Estimated by a model fitted to DFT

tetragonal ZrGeO₄(112) on tetragonal CaO₂(001) / ML-estimated r2SCAN+rVV10 / separation work: 1 J m-2
trigonal PtS₂(0001) on hexagonal Ba₄Ta₂O₉(0001) / ML-estimated r2SCAN+rVV10 / separation work: 0.3 J m-2
orthorhombic YCuS₂(001) on rhombohedral RbErO₂(101̄4) / ML-estimated r2SCAN+rVV10 / separation work: 0.7 J m-2
Sb(0001)/Sc-ended aluminium diboride-type ScB₂(112̄1) / ML-estimated r2SCAN+rVV10 (remark: this method has passed no lab check, and failed one on pairs that react) / ideal work of separation (W_sep): 1.4 J m-2